ML-HSE06 + SOC predicts that the junction between InP and AlP0.625Sb0.375 on GaAs0.6P0.4(001) (remark: this method failed a lab check) has a hole barrier from the first layer into the second of -0.33 eV. ML-HSE06 + SOC predicts that the junction between Zn0.3125Cd0.6875S0.6875Te0.3125 and Hg0.1875Cd0.8125S0.875Se0.125 on InP(001) (remark: this method failed a lab check) has a hole barrier from the first layer into the second of 0.66 eV. ML-r²SCAN gives As at infinite dilution in Ge (P6/mmm, #191) a heat of solution from its element of 0.20 eV. ML-RPBE predicts that the (101) facet of Ga3Sc3Si (Imm2, #44) has an adsorption energy of H by RPBE of -0.47 eV. ML-r2SCAN with HSE06's shift predicts that a-P0.78B0.22O1.164N0.744 (remark: a learned potential made the glass; this method failed a lab check) has an estimated Tauc gap of 5.50 eV. an ML model of a dielectric-dependent hybrid + SOC predicts that the junction between AgSbO3 and NaNbO3 on BiScO3(001) (remark: this method failed a lab check) has a hole barrier from the first layer into the second of 0.52 eV. ML-r2SCAN+U gives CoNi3AgGe3Se2O17 (P-1) an electron effective mass of 1.40 m_e. ML-r²SCAN gives Ca3PAs (Pnma) (at 300 K) an isotopically pure lattice thermal conductivity of 1.73 W/(m K). ML-r2SCAN with HSE06 band edges gives a Zr3Au contact on 4H-SiC(0001) (remark: this method failed a lab check) an electron barrier of 1.07 eV. ML-r2SCAN+rVV10 gives MgMo3Se4 (P-1) a shear modulus of 38.2 GPa. ML-HSE06 + SOC gives the junction between In0.1875Ga0.8125Sb and In0.5Al0.5Sb on InAs(001) (remark: this method failed a lab check) an electron barrier from the first layer into the second of 0.43 eV. ML-r2SCAN+rVV10 with HSE06 band edges predicts that Pbcn FeAl3Si2(001) on P63mc AlN(10-10) (remark: this method failed a lab check) has an electron barrier of 2.45 eV.